compound  symmetry  case  theory  remark  result
PbAs₂O₆  P3̄1m  S on the As site  an ML model of the study of a defect (r²SCAN+rVV10, against HSE06's band edges)  further charges may be stable  defect's formation energy in mid-gap, under the growth that favours it 1.35 eV
Ga₄GeO₇  Pmn2₁  Cu at an interstitial site, at the defect's most favorable μ limit  ML-r²SCAN with HSE06 band edges  further charges may be stable  formation energy with Fermi level in mid gap 0.86 eV
Mg₂ZnSbAs  P3m1  Zn on the Mg site, at the defect's most favorable μ limit  ML-r²SCAN with HSE06 band edges  further charges may be stable  formation energy with Fermi level in mid gap 0.23 eV
MgZn₇O₈  P3m1  H at an interstitial site, at the defect's most favorable μ limit  ML-r²SCAN with HSE06 band edges  further charges may be stable  formation energy with Fermi level in mid gap 0.60 eV
spinel MgSc₂Te₄  -  H at an interstitial site  an ML model of the study of a defect (r²SCAN+rVV10, against HSE06's band edges)  further charges may be stable  defect's formation energy in mid-gap, under the growth that favours it 1.76 eV
Be₂Si₂AsP₃  C2  H at an interstitial site  an ML model of the study of a defect (r²SCAN, against HSE06's band edges)  further charges may be stable  defect's formation energy in mid-gap, under the growth that favours it 1.87 eV
InGa₂P₃  Cc  In vacancy, at the defect's most favorable μ limit  ML-r²SCAN+rVV10 with HSE06 band edges  further charges may be stable  formation energy with Fermi level in mid gap 3.07 eV
BeSiAs₂  I4̄2d  Be on the Si site, at the defect's most favorable μ limit  ML-r²SCAN with HSE06 band edges  further charges may be stable  formation energy with Fermi level in mid gap 0.31 eV
Be₂GeSiAs₄  Pc  Li at an interstitial site  an ML model of the study of a defect (r²SCAN, against HSE06's band edges)  further charges may be stable  defect's formation energy in mid-gap, under the growth that favours it 0.97 eV
Sc₃InO₆  Cmc2₁  O vacancy, at the defect's most favorable μ limit  ML-r²SCAN with HSE06 band edges  further charges may be stable  formation energy with Fermi level in mid gap 0.11 eV
SrGe₄O₉  P321  Fe on the Ge site, at the defect's most favorable μ limit  ML-r²SCAN with HSE06 band edges  further charges may be stable  formation energy with Fermi level in mid gap 0.94 eV
NaCuS  P2₁3  S vacancy, at the defect's most favorable μ limit  ML-r²SCAN+rVV10 with HSE06 band edges  further charges may be stable  formation energy with Fermi level in mid gap 2.28 eV
KRhZnH6  P312  K vacancy, in the growth that favours it most  ML-r²SCAN+rVV10 with HSE06 band edges  further charges may be stable  formation energy with Fermi level in mid gap 1.72 eV
LiCu₅Ta₂S₈  I4̄m2  Zr on the Ta site  an ML model of the study of a defect (r²SCAN, against HSE06's band edges)  further charges may be stable  defect's formation energy in mid-gap, under the growth that favours it 1.11 eV
BaSrBiAt  R3m  Bi vacancy, at the defect's most favorable μ limit  ML-r²SCAN+rVV10 with HSE06 band edges  further charges may be stable  formation energy with Fermi level in mid gap 0.78 eV
Cu₆Sb₈Te₃PbAu₆  P2₁/c  Rh on the Sb site, at the defect's most favorable μ limit  ML-r²SCAN with HSE06 band edges  further charges may be stable  formation energy with Fermi level in mid gap 1.84 eV